Neural-network predictions for real and hypothetical materials (not calculations).

At the ML-r2SCAN+rVV10 level, the Ge2Pb3Te6(11-24) surface (P3_112, trigonal) shows a VBM depth below vacuum of 5.04 eV.
At the ML-r2SCAN level, the columbite-type O6Ti2Zr(100) surface shows a VBM depth below vacuum of 7.61 eV.
According to ML-r2SCAN, the (112) surface of GdBO3 (Imma) has a VBM depth below vacuum of 6.30 eV.
At the ML-r2SCAN level, the Be14InLiMg7N15(001) surface (P-1, triclinic) shows a VBM depth below vacuum of 2.84 eV.
At the ML-r2SCAN+rVV10 level, the K6Mg3Mn4Ni2Sn3Te16(102) surface (I-42m, tetragonal) shows a VBM depth below vacuum of 4.26 eV.
According to ML-r2SCAN, the AsLu2Mg2NaSe4(31-2) surface (C2/m, monoclinic) has a VBM depth below vacuum of 4.68 eV.
According to ML-r2SCAN, the MgS4Y2(121) surface (Pnma, orthorhombic) has a VBM depth below vacuum of 6.16 eV.
According to ML-r2SCAN, the Cr2F12Mg3(001) surface (P-42_1m, tetragonal) has a VBM depth below vacuum of 7.34 eV.
According to ML-r2SCAN, the cryolite-type CrF6Na3(10-2) surface has a VBM depth below vacuum of 4.83 eV.
According to ML-r2SCAN, the O5Ta2(021) surface (Cmcm, orthorhombic) has a VBM depth below vacuum of 7.64 eV.
At the ML-r2SCAN+U level, the (130) surface of BiAuO2 (Cmcm) shows a VBM depth below vacuum of 4.66 eV.
According to ML-r2SCAN+U, the AgO2Sc(10-17) surface (R-3m, rhombohedral) has a VBM depth below vacuum of 5.04 eV.
At the ML-r2SCAN+U level, the (11-20) surface of YCuO3 (P63cm) shows a VBM depth below vacuum of 5.64 eV.
According to ML-r2SCAN, the (110) surface of Na2InSbO6 (P2221) has a VBM depth below vacuum of 5.15 eV.
According to ML-r2SCAN+rVV10, the AlCuSTe(010) surface (Cc, monoclinic) has a VBM depth below vacuum of 5.41 eV.
According to ML-r2SCAN, the AgCs3Hf2Se6(131) surface (C2/m, monoclinic) has a VBM depth below vacuum of 4.20 eV.
According to ML-r2SCAN, the CoMoO6P2(110) surface (Fm-3m, cubic) has a VBM depth below vacuum of 5.31 eV.
According to ML-r2SCAN+rVV10, the BeMg2Te3(111) surface (P4_2/mmc, tetragonal) has a VBM depth below vacuum of 5.65 eV.
At the ML-r2SCAN level, the Ga9O16RbSn2(0001) surface (R-3m, rhombohedral) shows a VBM depth below vacuum of 4.53 eV.
At the ML-r2SCAN level, the (001) surface of BaCaSc2O5 (P4/mmm) shows a VBM depth below vacuum of 3.31 eV.
At the ML-r2SCAN+U level, the Cu3O4Rb2(20-3) surface (C2/m, monoclinic) shows a VBM depth below vacuum of 3.11 eV.
At the ML-r2SCAN level, the (001) surface of In2Ti2O7 (Pnma) shows a VBM depth below vacuum of 7.20 eV.
According to ML-r2SCAN+rVV10, the (101) surface of Na3NbS4 (Pnma) has a VBM depth below vacuum of 5.17 eV.
At the ML-r2SCAN+rVV10 level, the AlNaO2(10-14) surface (R-3m, rhombohedral) shows a VBM depth below vacuum of 5.26 eV.